formula  space group  case  theory  remark  result
Mg2PbO4  Fd-3m  at 300 K  ML-r²SCAN  -  κ_lat without phonon-isotope scattering 14.1 W m-1 K-1
AlSb/In0.5625Al0.4375As0.5625Sb0.4375 heterostructure, pseudomorphic on GaSb(001)  -  -  ML-HSE06+SOC  this method failed a lab check  conduction-band offset (second layer minus the first layer) -0.65 eV
potassium manganese fluoride (KMnF3)  P21/m  -  ML-r2SCAN+rVV10  -  effective mass of holes 13.4 m_0
ScIn4CoAs9Pd10  P4/nmm  (104) surface  ML-r²SCAN  -  work function Φ 4.61 eV
ZnSe (001) covered by NbRh3  -  -  ML-r2SCAN with HSE06 band edges  this method failed a lab check  Schottky barrier Φn 1.26 eV
La5EuV4Sb2F13  I4mm  -  ML-r2SCAN+rVV10  -  E_f -3.22 eV/atom
ZnSnBiP  Cc  -  ML-G0W0 with spin-orbit coupling  -  predicted band gap Eg 0.16 eV
C6H14ZnN8O14  P-1  -  ML-r2SCAN+rVV10  -  effective mass of holes 10.5 m_0
LaSiSb  Cmcm  -  ML-r²SCAN  -  shear modulus μ 42.7 GPa
ScHf3  Cmcm  -  ML-r²SCAN  -  E_f 0.01 eV/atom
C20H30N4O10  P-1  (0 1 -3) face  ML-r²SCAN  -  surface energy per unit area 0.14 J m⁻²
AlSr on amorphous ZrO2  -  -  ML-r²SCAN  a learned potential made the glass; this method failed a lab check  EWF 3.55 eV
aluminum niobate (AlNbO4)  P2/c  V_Al migration, ion charge: 3, path: the easiest  ML-r2SCAN on a learned potential's paths  -  Em 2.21 eV
Te0.55Ag0.25Hf0.2 glass  -  -  ML-r2SCAN with HSE06's shift  a learned potential made the glass; this method failed a lab check  predicted Tauc gap 1.17 eV
RbAuUSeS2  Cmcm  F_S defect, Δμ at the growth limit of lowest defect ΔHf  ML-r2SCAN+rVV10 with HSE06 band edges  further charges may be stable  formation energy for EF in the middle of the band gap 1.60 eV
thorium nitride bromide (ThNBr)  P4/nmm  300 K  ML-r²SCAN  -  κ_lat without phonon-isotope scattering 8.2 W m-1 K-1
Y3Lu2Sb3S4O9  P1  -  ML-r2SCAN+rVV10  without LO-TO splitting  ω_max(Γ) 698 cm-1
V2FeMoRu2Pt3Rh3  Cm  (0 1 0) face  ML-r²SCAN  -  surface energy per unit area 2.60 J m⁻²
Pnnm CrB4 (100) on P21/c As2S3 (010)  -  -  ML-r2SCAN+rVV10 with HSE06 band edges  this method failed a lab check  Schottky barrier Φn 1.58 eV
Si0.82Ga0.18Ox glass  -  -  ML-r2SCAN+rVV10  a learned potential made the glass  elastic modulus 64 GPa
GeSiF6  Fmmm  -  ML-r2SCAN+rVV10  -  compression modulus 40.2 GPa
GaAs/Al0.1875Ga0.8125As heterostructure, pseudomorphic on InP(001)  -  -  ML-HSE06+SOC  this method failed a lab check  conduction-band offset (second layer minus the first layer) 0.14 eV
BaUBe6Hg3Te13  C2/m  300 K  ML-r2SCAN+rVV10  -  κ_lat without phonon-isotope scattering 0.68 W m-1 K-1
germanium (Ge)  P63/mmc  (0001) face  ML-r²SCAN  -  work function Φ 4.77 eV